All values below are estimates from a machine-learned model of what the named method would give, not calculations or measurements. Some random noise has been added.

ML-estimated HSE06 | the copper interstitial attached to the AlV complex in diamond cubic Si (Fd-3m) (remark: all defects neutral) | binding energy of the added interstitial | 2.92 eV
Next is palladium(001) on niobium nitride (001) with 2/3 ML of hydrogen between them (remark: this method has passed no lab check, and failed one on pairs that react), where ML-estimated r2SCAN+rVV10 puts the work of separation (relaxed separated slabs minus the joined interface, per unit area, with the impurity on its preferred side) at 2.04 J m⁻².
When molybdenum dioxide (-101) coated with CuAu(101), with 2.8e14 atoms/cm² of boron at the boundary (remark: this method has passed no lab check, and failed one on pairs that react) is treated with ML-estimated r2SCAN+rVV10, the relaxed film-substrate work of separation is 1.4 J m⁻².
Within ML-estimated HSE06, the association energy for neutral pair from neutral constituents (positive means attraction) for a complex of a substitutional vanadium dopant and a substitutional Pd dopant in diamond-cubic germanium comes to 1.3 eV.
The ML-estimated HSE06 number for the binding energy of the complex (neutral pair from neutral constituents, energy released on pairing) of Sb on O's site next to interstitial S in bixbyite In2O3 (Ia-3) is 1.56 eV.
Q: What is the ML-estimated HSE06 binding energy E$_{b}$ for neutral defects (isolated defects minus complex) for a defect pair of an As dopant on a Zn site and an As dopant on a Zn site in zinc(II) oxide? A: 1.9 eV.
The short answer is that the ML-estimated r2SCAN interfacial dopant segregation energy for substitutional gallium at an interface site in the Zr2Ni (relaxed from COD 1539772)/SiGe(001) stack (remark: an idealized interface) is -0.7 eV.
The entry for the Sb_Si-As_O complex in HfO₄Si (I4₁/amd) records the ML-estimated HSE06 binding energy (positive if they attract) (between neutral defects) as 4.7 eV.
When Li in an interstitial position neighboring Sc incorporated on the W sublattice in 2H-WSe₂ is treated with ML-estimated HSE06, the association energy for neutral pair from neutral constituents (positive means attraction) is 1.25 eV.
